| crystal | symmetry | theory | static permittivity |
|---|---|---|---|
| Ca8Te4Mo3WO32 | Pnc2 | ML-r2SCANh | 10.5 |
| NaTcO4 | I41/a | ML-DFT-r2SCAN | 7.1 |